Crystal, Space group, Method, Energy offset of the second conduction band from the first [eV]
NaLiGa2H8, R-3, ML-r²SCAN, 0.52
monoclinic H29C22S3O9, #4, ML-r2SCAN+rVV10, 0.10
trigonal CsF8K3Se2, #164, ML-r²SCAN, 0.38
monoclinic GaK3S3, #14, ML-r2SCAN+rVV10, 0.52